# Values estimated by a neural network for real and hypothetical materials (not first-principles results)

With ML-r²SCAN+rVV10 with HSE06 band edges, we obtain for YN(100) with a MgTe(10$\bar{1}$0) overlayer a valence band discontinuity ΔE$_{v}$ (positive if higher in MgTe) of -0.21 eV.

Calculations on MgAl$_{2}$O$_{4}$(111) with a RbTmO$_{2}$(0001) overlayer with ML-r²SCAN+rVV10 with HSE06 band edges (remark: 4f levels left out) yield a valence band discontinuity ΔE$_{v}$ (positive if higher in RbTmO$_{2}$) of 0.53 eV.